Pt alloyed with Au (T = 800 K) | ML-r2SCAN meta-GGA | grain-boundary segregation free energy ΔG_seg -0.15 eV
Ru alloyed with V (T = 750 K) | ML-r2SCAN meta-GGA | grain-boundary segregation free energy ΔG_seg -0.18 eV
Al alloyed with Hf (T = 600 K) | ML-r2SCAN meta-GGA | grain-boundary segregation free energy ΔG_seg -0.33 eV
Ru alloyed with As (T = 500 K) | ML-r2SCAN meta-GGA | grain-boundary segregation free energy ΔG_seg -0.97 eV
Ti alloyed with Pd (T = 550 K) | ML-r2SCAN meta-GGA | grain-boundary segregation free energy ΔG_seg -0.33 eV
Ta alloyed with Mg (T = 800 K) | ML-r2SCAN meta-GGA | grain-boundary segregation free energy ΔG_seg -0.63 eV
Ni alloyed with I (T = 750 K) | ML-r2SCAN meta-GGA | grain-boundary segregation free energy ΔG_seg -1.31 eV
Mn in Ni at 400 K | ML-r2SCAN meta-GGA | grain-boundary segregation free energy ΔG_seg -0.23 eV